Neural-network predictions for possibly hypothetical materials (not first-principles results):

Within an ML model of the study of a defect (r²SCAN, against HSE06's band edges), S_{i} in Al6O19P4 in No. 5 (remark: further charges may be stable) is found to have a defect formation energy (DFE) with EF at the center of the band gap, under defect-favoring growth conditions of 3.52 eV.

C_{P} in LaP6Si2 in No. 36 (in the growth that favours it most) was studied in ML-r²SCAN with HSE06 band edges (remark: further charges may be stable), where its energy of defect formation with the Fermi level at the gap centre equals 1.68 eV.

Within ML-r²SCAN with HSE06 band edges, C_{Br} in C5H12BrNO in No. 11 (in the growth that favours it most) (remark: further charges may be stable) is found to have an energy of defect formation with the Fermi level at the gap centre of 2.76 eV.

Within ML-r²SCAN with HSE06 band edges, N_{O} in AlBCaO4 in No. 37 (in the growth that favours it most) (remark: further charges may be stable) is found to have an energy of defect formation with the Fermi level at the gap centre of 2.53 eV.

Within ML-r²SCAN+rVV10 with HSE06 band edges, interstitial H in Cs2Te3 in Cmc21 (in the growth that favours it most) (remark: further charges may be stable) is found to have an energy of defect formation with the Fermi level at the gap centre of 1.21 eV.

Within ML-r²SCAN with HSE06 band edges, N_{S} in AlAsBeS in No. 160 (in the growth that favours it most) (remark: further charges may be stable) is found to have an energy of defect formation with the Fermi level at the gap centre of 1.53 eV.

Within an ML model of the study of a defect (r²SCAN, against HSE06's band edges), Ni_{Al} in Al7N8Y in No. 8 (remark: further charges may be stable) is found to have a defect formation energy (DFE) with EF at the center of the band gap, under defect-favoring growth conditions of 2.59 eV.

La_{Sr} in B6HfO18Sr7 in No. 148 (in the growth that favours it most) was studied in ML-r²SCAN with HSE06 band edges (remark: further charges may be stable), where its energy of defect formation with the Fermi level at the gap centre equals -0.72 eV.